crystal; space group; case; functional; remark; result
NaCuSbCl6; P-31c; -; ML-r²SCAN+rVV10; -; electron effective mass m* 10.5 m0
Ca-terminated CaTiO3 (010) with a TiN (001) overlayer; -; -; ML-r²SCAN+rVV10; this method failed a lab check; interface separation energy 1.04 J m⁻²
FeRu3Sc2Zn4; P1, #1; -; ML-r²SCAN; -; E_f -0.26 eV atom⁻¹
Ba9Pb3N2; P-3m1; (21-30) surface; ML-r²SCAN; -; vacuum work function 2.19 eV
CaPdSi; I4_1md, #109; -; ML-r²SCAN; -; B0 84 GPa
Cs2SSe2; Pmc2_1, #26; S-on-Se antisite defect; ML-DD-RSH-CAM; further charges may be stable; charge-state transition level (0/-1) referenced to the VBM 2.35 eV
(100)-oriented AsS3Sc3 surface; I4_132, #214; -; ML-r²SCAN; -; E_surf 0.59 J m⁻²
C4Ca3Ir; Immm, #71; neutral vacancy on the Ca sublattice, Ca-rich limit; ML-r²SCAN; -; ΔEf 2.52 eV